amorphous Zr56La28Y16 oxide was studied in ML-r²SCAN (remark: a learned potential made the glass), where its low-frequency dielectric constant equals 23.5.
a-B-N-C-H (29 at.% N, 28 at.% C and 6 at.% H, balance B, 2.714 g/cc) was studied in ML-r²SCAN (remark: a learned potential made the glass), where its low-frequency dielectric constant equals 9.2.
Within ML-r²SCAN, a-Si0.53B0.21Ba0.17Y0.09O1.68 (remark: a learned potential made the glass) is found to have a low-frequency dielectric constant of 7.09.
a-Hf0.63Y0.22Al0.15O1.81 was studied in ML-r²SCAN (remark: a learned potential made the glass), where its low-frequency dielectric constant equals 17.8.
Within ML-r²SCAN, amorphous Ba74Al26 oxide (remark: a learned potential made the glass) is found to have a low-frequency dielectric constant of 15.8.
Within ML-r²SCAN, amorphous Zr86Ti14 oxynitride with 66% N (remark: a learned potential made the glass) is found to have a low-frequency dielectric constant of 31.1.
a-Nb0.34Ge0.41As0.17Sb0.08 was studied in ML-r²SCAN (remark: a learned potential made the glass), where its low-frequency dielectric constant equals 20.9.
Within ML-r²SCAN, amorphous In70Sn19Ga11 oxide (remark: a learned potential made the glass) is found to have a low-frequency dielectric constant of 15.6.
Within ML-r²SCAN, amorphous In57Ga25W18 oxide (remark: a learned potential made the glass) is found to have a low-frequency dielectric constant of 15.1.
Within ML-r²SCAN, amorphous Cr92Ti8 oxide (remark: a learned potential made the glass) is found to have a low-frequency dielectric constant of 11.7.
Within ML-r²SCAN, a-Nb0.45W0.31Hf0.24O2.54 (remark: a learned potential made the glass) is found to have a low-frequency dielectric constant of 14.4.
Within ML-r²SCAN, a-Ge0.53Zr0.47O2 (remark: a learned potential made the glass) is found to have a low-frequency dielectric constant of 13.1.